Machine-learning estimates, not calculations

According to surrogate HSE06 hybrid DFT, B on Hf's site next to Ti on Hf's site in HfO2 (space group Pca21) has an E$_{b}$ (energy released on pairing) for (B$_\text{Hf}$-Ti$_\text{Hf}$)$^{1+}$ formed from B$_\text{Hf}^{1+}$ + Ti$_\text{Hf}^{0}$ of 0.52 eV.